Estimates, from a fitted model

For each compound: ML-estimated a-axis lattice constant [ångströms]; ML-estimated formation enthalpy per atom [eV/atom]
P4/nmm CaCuSF | 3.823, -2.29
P4/mbm RbYO2 | 3.505, -3.03
F-43m Dy4GeRh | 10.39, -0.72
P63mc ErCuGe | 4.260, -0.66
F-43m Ta2CuC | 3.220, -0.31
P-3 Rb14Co2O9 | 8.51, -1.26
Pm-3m MnNb | 3.156, -0.14
Fm-3m PtAg2Ge | 6.70, -0.12
P4/mbm CaHo2Ge2 | 7.56, -0.89
Pn-3m La3EuPb2O8 | 8.18, -2.96
I-42m La7Ge16 | 4.844, -0.67
BaPtF6 (barium hexafluoroplatinate(IV)) (R-3) | 7.24, -2.61
P63/mmc Ba2Sb2Co2O | 4.445, -1.11
P63/mcm H5Si1.43Ge1.57 | 6.32, 0.07
R-3 Fe1.5Al0.5Mn0.03S3O12 | 9.52, -1.71
Im-3 HoRu4Ga12 | 7.83, -0.42
P6/mmm Ce15.7Ta0.312Y0.288Co67.8Cu15.9 | 5.245, -0.14
I41/amd CeP2BiSe8 | 9.27, -0.61
Pm-3m BaNi3P | 4.506, -0.59
I4/m Sr2NiTe0.2Se0.8O6 | 5.545, -2.14
P4/mbm HoGa4 | 5.821, -0.45
I4/mmm TmSi1.8Ge0.2Pt2 | 4.256, -1.03
I213 Cd3S2Cl2 | 9.67, -0.98
I4/mmm SrBaBi2 | 5.190, -1.01
P-43m ErCu3O4 | 4.962, -1.74
Fm-3m LuMn2Ge | 6.36, -0.48
I-42m (SH4)3CrO8 | 8.72, -0.98
P63/mmc F2 | 4.390, -0.22
P42/mnm KCdInF6 | 7.78, -2.74
P6/mmm NiC2 | 3.992, 0.42
F-43m Zr2CoSn | 6.80, -0.56
P63/mmc WMnBi | 5.113, 0.17